ML estimates for known or invented materials (not calculations)

ML-r2SCAN with HSE06 band edges run on HfB₂–N-terminated diamond(001) interface (remark: this method failed a lab check) finished: n-SBH = 3.46 eV